## Bi<sub>2</sub>DyO<sub>4</sub>I (P4/mmm), (001) face
ML-r²SCAN results
remark: 4f levels left out
ionization potential: 6.8 eV

## HgLiSbSe<sub>4</sub> (I-4), (100) face
ML-r2SCAN+rVV10 results
ionization potential: 6.0 eV

## Gd(CN2)Br (P21/m), (001) surface
ML-r²SCAN results
ionization potential: 7.2 eV

## B<sub>2</sub>Sb<sub>3</sub>As<sub>3</sub>Se<sub>12</sub> (P1), (001) face
ML-r²SCAN results
ionization potential: 5.5 eV

## AlGaCaO<sub>4</sub> (P4<sub>1</sub>22), (110) face
ML-r2SCAN+U results
ionization potential: 5.7 eV

## Na<sub>2</sub>O (sodium monoxide) (R-3m), (0001) face
ML-r2SCAN+rVV10 results
ionization potential: 2.6 eV

## InScTeO<sub>6</sub> (P321), (03-32) face
ML-r²SCAN results
ionization potential: 6.8 eV

## Nowotny–Juza lithium zinc phosphide, (110) face
ML-r²SCAN results
ionization potential: 4.2 eV